Estimates only: a machine-learned model predicted what each named method would give, and no value below is a calculation or measurement. Some random noise has been added.

We consider a pair of adjacent defects in monolayer MoTe2 comprising Li on the Te sublattice and a single Mo vacancy, for which the ML-predicted HSE06 pair binding energy (energy of the isolated neutral defects minus that of the neutral pair) is 1.9 eV.
The entry for orthorhombic Si2N2O containing an extra Zn atom between lattice sites and the Pd-on-Si substitution as nearest neighbours records the ML-predicted HSE06 pair binding strength (energy by which the neutral pair lies below its separate neutral constituents) as 6.2 eV.
Modelling GaP containing the C-on-P substitution and one Be atom in place of a host Ga atom as nearest neighbours with ML-predicted HSE06, one finds that the binding energy (cost of moving the two defects far apart, all species neutral) is about 0.0 eV.
System: the 1NN complex of the C interstitial with the Mo interstitial in anatase TiO2 (remark: all defects neutral); functional: ML-predicted HSE06; defect-defect binding energy: 3.2 eV.
Question: For a single As atom replacing Si and a single Mn atom replacing Si on neighbouring sites in Si2N2O (Cmc21), what is the complex binding energy (sum of the two neutral formation energies minus that of the neutral pair) in ML-predicted HSE06? Answer: about 4.8 eV.
According to ML-predicted HSE06, the binding energy (energy released when two neutral defects form a neutral pair) for Si at a site normally held by O adjacent to the B-on-Hf substitution in polar orthorhombic HfO2 equals 3.1 eV.
The ML-predicted HSE06 pair binding strength (energy by which the neutral pair lies below its separate neutral constituents) for one Sb atom in place of a host S atom adjacent to W occupying one Zn site in zinc-blende ZnS is 3.9 eV.
Modelling Sb at a site normally held by Si as a nearest neighbour of the F-on-O substitution in α-quartz SiO2 with ML-predicted HSE06, one finds that the pair dissociation energy (energy needed to split the neutral pair into isolated neutral defects) is about 2.6 eV.
The ML-predicted HSE06 data give the binding energy for BeO (P63mc) containing a vacancy on the Be sublattice and substitutional Ag on the Be site as nearest neighbours (remark: all defects neutral) as 2.5 eV.
Evaluating the pair binding energy for the Co interstitial paired with Si at a site normally held by O at nearest-neighbour distance in HfO2 (P21/c) (remark: all defects neutral) with ML-predicted HSE06 gives 2.72 eV.
Density functional theory with ML-predicted HSE06 puts the neutral complex binding energy for a single Au adatom next to one H atom in place of a host Se atom in monolayer MoSe2 at 1.76 eV.
In ML-predicted HSE06, the pair stabilization energy (energy saved by combining two neutral defects into a neutral complex) associated with a defect pair in quartz-type GeO2 with the Si_O substitutional defect next to a single Sc interstitial is about 2.67 eV.
The ML-predicted HSE06 data give the pair binding energy (energy of the isolated neutral defects minus that of the neutral pair) for In2O3 (Ia-3) containing an extra Pt atom between lattice sites and substitutional Te on the O site as nearest neighbours as about 1.1 eV.
In the ML-predicted HSE06 description of Cr at an interstitial site in the first coordination shell of the Si-on-O substitution in rutile TiO2, the defect binding energy (pair and separate parts all uncharged, positive means bound) is 0.91 eV.
The neutral-pair binding energy that ML-predicted HSE06 assigns to a single F atom replacing P with an extra H atom between lattice sites as its nearest neighbour in InP (F-43m) is 2.0 eV.
Q: What is the ML-predicted HSE06 defect-pair binding energy for W occupying one Be site with one Nb atom in place of a host Be atom as its nearest neighbour in wurtzite BeO (remark: all defects neutral)? A: 1.8 eV.
Density functional theory with ML-predicted HSE06 puts the neutral binding energy (referenced to the two isolated neutral defects, positive if pairing is favoured) for a complex of Ti on the Si sublattice and a single Hf vacancy at nearest-neighbour separation in HfSiO4 (I41/amd) at 2.4 eV.
Note on the Mo interstitial and interstitial Ru side by side in 3C-SiC: neutral binding energy (referenced to the two isolated neutral defects, positive if pairing is favoured) with ML-predicted HSE06 is 2.7 eV.
